# Output of a DFT surrogate for known or invented materials

amorphous Sc68Si32 oxide by ML-DFT (r2SCAN) (remark: a learned potential made the glass) => estimated band gap Eg including band-tail states 4.25 eV
amorphous B₀.₅₈N₀.₃C₀.₁₂ (density 3.109 g/cm³) by ML-r2SCAN+rVV10 (remark: a learned potential made the glass) => Young modulus 581 GPa
amorphous Mg₀.₆₂Si₀.₂₃La₀.₁₅Ox by ML-DFT (r2SCAN) (remark: a learned potential made the glass) => DC dielectric constant 11.5
sodium actinium sulfide (NaAcS₂) (R3̄m) by ML-DFT (r2SCAN) => electronic dielectric constant 4.48
SnSe monolayer/NbN(100) interface by ML-r2SCAN+rVV10 with HSE06 band edges (remark: this method failed a lab check) => Ec − EF at the interface 0.33 eV
Sc2Fe5AlB2 (P4/mbm), (100) surface by ML-DFT (r2SCAN) => surface energy per unit area 2.10 J/m²
Si/GaPSb (Sb content 43.75%) heterojunction on a (001) GaAs substrate by ML-HSE06 + spin-orbit coupling (remark: this method failed a lab check) => CBM of GaP₀.₅₆₂₅Sb₀.₄₃₇₅ relative to Si 0.88 eV
wurtzite-type ZnO(101̄0)–La(111) interface by ML-r2SCAN+rVV10 with HSE06 band edges => Ec − EF at the interface -0.34 eV